crystal & symmetry & theory & estimated bandgap [eV] \\
\hline
ordered CaIn₁.₂Al₁.₈ & R-3m, No. 166 & ML-HSE06 hybrid DFT & 0.00 \\
Zn₅P₂S₂ & P-4m2, No. 115 & ML-DD-RSH-CAM with spin-orbit coupling & 1.77 \\
Sr₂CdWO₆ & Fm-3m, No. 225 & ML-HSE06 hybrid DFT & 4.54 \\
Mn₂PaO₅ & Cmcm, No. 63 & ML-HSE06 hybrid DFT & 0.05 \\
Mg₄Be₃CdHg₂Te₁₀ & P1, No. 1 & ML-HSE06 hybrid DFT & 2.40 \\
Be₃₅PdS₃₆ & Cm, No. 8 & ML-HSE06 hybrid DFT & 1.52 \\
Au₂Hf₂O₅ & Pmn2₁, No. 31 & ML-HSE06 hybrid DFT & 1.11 \\
CsPdTh & C2/m, No. 12 & ML-HSE06 hybrid DFT & 0.00 \\
BeGeN₂ & P3m1, No. 156 & ML-HSE06 hybrid DFT & 3.54 \\
Hf₃TiGe₄O₁₆ & P-4m2, No. 115 & ML-HSE06 hybrid DFT & 4.57 \\
K2BiCuBr6 & Fm-3m & ML-HSE06 hybrid DFT & 1.64 \\
Cu₂HgZn₂Si₂Te₈ & P-4, No. 81 & ML-HSE06 hybrid DFT & 1.35 \\
mercury amide chloride (Hg(NH₂)Cl) & Pmma, No. 51 & ML-HSE06 hybrid DFT & 3.69 \\
W3Mo22S47 & P31m & ML-HSE06 hybrid DFT & 0.94 \\
RbPd₃F₉ & C2/c, No. 15 & ML-HSE06 hybrid DFT & 1.67 \\
Bi₂SbAsO₈ & P-1, No. 2 & ML-HSE06 hybrid DFT & 3.82 \\
SrRa₇Ti₁₂O₃₂ & Cm, No. 8 & ML-HSE06+D3 & 3.94 \\
Li3CuAu2Al6O12 & P-31m & an ML model of an optimally tuned hybrid with spin-orbit coupling & 3.36 \\
CsIn8As7S2 & P-4m2 & ML-HSE06 hybrid DFT & 0.69 \\
RhSiS₃ & R-3, No. 148 & ML-HSE06 hybrid DFT & 1.82 \\
GdGa₂Br₄ & C2/c, No. 15 & ML-HSE06 hybrid DFT & 2.15 \\
NaCaBe₂(BO₃)₂F & Cc, No. 9 & ML-HSE06 hybrid DFT & 7.10 \\
Ba₅Al₆O₁₄ & Cmc2₁, No. 36 & ML-DD-RSH-CAM with spin-orbit coupling & 7.23 \\
Ta₂V₂Co₆B₈RuO₃₀ & P-1, No. 2 & ML-HSE06 hybrid DFT & 2.00 \\